Estimated by a model fitted to DFT

hexagonal TaSi2(0001)/A15 Nb3Te(111) stack by estimated r²SCAN+rVV10 -> separation work 3.9 J m-2
Cd(0001) on a rutile-structured IrO2(110) substrate by estimated r²SCAN+rVV10 (remark: this method has passed no lab check, and failed one on pairs that react) -> ideal work of separation (W_sep) 1.8 J m-2
tetragonal Zr2Ni(211)/hexagonal Ta2AlC(0001) stack by estimated r²SCAN+rVV10 -> separation work 4.5 J m-2
tetragonal FeNi(001)/orthorhombic TiSi(210) stack by estimated r²SCAN+rVV10 -> separation work 4.2 J m-2
P6/mmm LaCu2(10-11) on P4/mbm V3B2(201) by estimated r²SCAN+rVV10 -> separation work 3.2 J m-2
CuPd(110) on a TiSi2(010) (C54 type) substrate by estimated r²SCAN+rVV10 (remark: this method has passed no lab check, and failed one on pairs that react) -> ideal work of separation (W_sep) 3.6 J m-2
orthorhombic Ag3Sn(001)/orthorhombic ZrGe2(010) stack by estimated r²SCAN+rVV10 -> separation work 1.8 J m-2
tetragonal Sn(100)/hexagonal Y5Ge3(0001) stack by estimated r²SCAN+rVV10 -> separation work 1.9 J m-2
Fm-3m Pd(100) on R32 Ni3S2(10-11) by estimated r²SCAN+rVV10 -> separation work 2.8 J m-2
fcc Cu(100)/chalcopyrite CuAlTe2(110) stack by estimated r²SCAN+rVV10 (remark: this method failed a lab check: work of separation) -> separation work 1.4 J m-2
tetragonal CuAl2(110)/hexagonal Ho(10-11) stack by estimated r²SCAN+rVV10 -> separation work 2.8 J m-2
hexagonal TaB2(10-11)/rhombohedral KBrO3(11-20) stack by estimated r²SCAN+rVV10 (remark: this method failed a lab check: work of separation) -> separation work 2.7 J m-2
tetragonal MoSi2(001)/cubic CdF2(110) stack by estimated r²SCAN+rVV10 (remark: this method failed a lab check: work of separation) -> separation work 1.7 J m-2
orthorhombic LaScO3(001)/tetragonal LaCuOS(102) stack by estimated r²SCAN+rVV10 -> separation work 1 J m-2
fcc Ac(111)/tetragonal ZnGeAs2(110) stack by estimated r²SCAN+rVV10 (remark: this method failed a lab check: work of separation) -> separation work 2 J m-2
Fm-3m ThN(100) on P4/nmm BiOF(001) by estimated r²SCAN+rVV10 (remark: this method failed a lab check: work of separation) -> separation work 1.8 J m-2
I-4 Ni3P(100) on Pnnm NiSb2(101) by estimated r²SCAN+rVV10 -> separation work 2.2 J m-2
hexagonal NiSb(0001)/cubic LaB6(111) stack by estimated r²SCAN+rVV10 -> separation work 2.6 J m-2
Pm-3m PdCu3(100) on Fd-3m YPt2(100) by estimated r²SCAN+rVV10 -> separation work 3.4 J m-2
L12 VIr3(100)/anti-ThCr2Si2-type La2BiO2(101) stack by estimated r²SCAN+rVV10 -> separation work 2.8 J m-2
rhombohedral Ca2AsI(0001)/c-BN(111)B stack by estimated r²SCAN+rVV10 -> separation work 0.3 J m-2
Fd-3m SrPd2(110) on R3c BiFeO3(11-20) by estimated r²SCAN+rVV10 (remark: this method failed a lab check: work of separation) -> separation work 2.3 J m-2
cubic CoSi2(111)/monoclinic Ta6S(001) stack by estimated r²SCAN+rVV10 -> separation work 4.1 J m-2
orthorhombic Sr2PdO3(001)/orthorhombic CaSO4(100) stack by estimated r²SCAN+rVV10 -> separation work 0.5 J m-2